Calculated results with some random noise added

* CaF2 in Fm-3m, Sn migration by the vacancy mechanism, fluorite-type, on Ca's site, paired with a vacancy of Ca, charge 0: approximate DFT (r2SCAN) three-dimensional migration energy 1.27 eV
* ordered Si$_{0.5}$Ge$_{0.5}$ in F$\bar{4}$3m, interstitial K (K$_{\mathrm{i}}$) diffusion, ordered zinc-blende, 1+ charge state: approximate DFT (r2SCAN) three-dimensional migration energy 1.72 eV
* Si$_2$N$_2$O in Cmc2$_1$, interstitial Sn (Sn$_{\mathrm{i}}$) diffusion, orthorhombic, 2+ charge state: approximate DFT (r2SCAN) energy barrier for migration along [0 0 1] 1.13 eV
* HfSiO$_4$ in I4$_1$/amd, interstitial Mg (Mg$_{\mathrm{i}}$) diffusion, zircon-type, 2+ charge state: approximate DFT (r2SCAN) energy barrier for migration along [0 0 1] 0.33 eV
* Mo in Im$\bar{3}$m, interstitial B (B$_{\mathrm{i}}$) diffusion, bcc: approximate DFT (r2SCAN) three-dimensional migration energy 1.77 eV
* GeO$_2$ in P3$_1$21, interstitial B (B$_{\mathrm{i}}$) diffusion, α-quartz, 3+ charge state: approximate hybrid DFT (HSE06) (remark: r2SCAN's barrier changed by +0.32 eV from the smaller supercell to the larger, so it may not be converged in the cell's size) energy barrier for migration along [0 0 1] 1.05 eV
* La$_2$O$_3$ in P$\bar{3}$m1, V$_{\mathrm{La}}$-mediated B$_{\mathrm{La}}$ diffusion, hexagonal, 3- charge state: approximate DFT (r2SCAN) migration barrier within the (0 0 1) plane 1.09 eV
* SnO$_2$ in P4$_2$/mnm, V$_{\mathrm{O}}$-mediated S$_{\mathrm{O}}$ diffusion, rutile, 2+ charge state: approximate hybrid DFT (HSE06) energy barrier for migration along [0 0 1] 2.31 eV
* ZrO$_2$ in P2$_1$/c, interstitial B (B$_{\mathrm{i}}$) diffusion, monoclinic, 3+ charge state: approximate DFT (r2SCAN) energy barrier for migration along [0 0 1] 0.88 eV
* Ti in P6$_3$/mmc, V$_{\mathrm{Ti}}$-mediated Au$_{\mathrm{Ti}}$ diffusion, hcp: approximate DFT (r2SCAN) migration barrier within the (0 0 1) plane 0.84 eV
* Ge in Fd$\bar{3}$m, interstitial Br (Br$_{\mathrm{i}}$) diffusion, diamond-cubic, 1+ charge state: approximate hybrid DFT (HSE06) three-dimensional migration energy 2.04 eV
* WS$_2$ in P6$_3$/mmc, V$_{\mathrm{S}}$-mediated N$_{\mathrm{S}}$ diffusion, bulk 2H, 1- charge state: approximate DFT (r2SCAN) migration barrier within the (0 0 1) plane 3.35 eV
* YOF in R$\bar{3}$m, interstitial Br (Br$_{\mathrm{i}}$) diffusion, rhombohedral, 1+ charge state: approximate DFT (r2SCAN) three-dimensional migration energy 1.7 eV
* C in Fd$\bar{3}$m, interstitial Ca (Ca$_{\mathrm{i}}$) diffusion, diamond-cubic, 2+ charge state, unpaired electrons: 2: approximate hybrid DFT (HSE06) (remark: In r2SCAN a form with the displaced host atom further from the guest, or the host further rearranged, lies up to 0.6 eV below the lowest compact form; If the spin changes on the way, to 0 unpaired electrons, the barrier in r2SCAN could be as low as 2.29 eV, or lower if opposite spins part; If the spin changes on the way, to 0 unpaired electrons, the barrier in HSE06 could be as low as 2.50 eV, or lower if opposite spins part) three-dimensional migration energy 2.61 eV
* Sc$_2$O$_3$ in Ia$\bar{3}$, interstitial Be (Be$_{\mathrm{i}}$) diffusion, bixbyite, 2+ charge state: approximate DFT (r2SCAN) three-dimensional migration energy 1.57 eV
* HfO2 in Pca21, N migration by the interstitial mechanism, polar orthorhombic, charge -3: approximate hybrid DFT (HSE06) (remark: r2SCAN's barrier changed by -0.35 eV from the smaller supercell to the larger, so it may not be converged in the cell's size) energy barrier for migration along [0 0 1] 1.14 eV